Machine-learning estimates, not calculations

When the 1NN complex of Co at an interstitial site with the Be monovacancy in wurtzite BeO is calculated with ML-HSE06, the pair binding energy (v_Be(-2) + Co_i(+1) → v_Be–Co_i(-1)) is 2.71 eV.